Surrogate-model predictions

Interstitial Cl [-1] in silicon was studied in surrogate r2SCAN, where its energy barrier for diffusion (excluding formation) equals 1.17 eV.
A Ge_Si substitution paired with oxygen substituting for nitrogen in Si2N2O in Cmc21 was studied in ML-predicted HSE06 (remark: shallow levels aren't counted), where its distance of the +1/-1 level below the conduction band equals 3.24 eV.
Within ML-predicted HSE06, a Ti_Hf substitution next to an extra, interstitial hydrogen atom in HfO2 in Pca21 is found to have a binding energy for E_F pinned at the host's own trapped hole's level of 0.03 eV.
Within estimated HSE06, the Mn_Al-Ni_i complex in w-AlN (remark: shallow levels aren't counted) is found to have a transition level above valence band (0/-1) of 3.41 eV.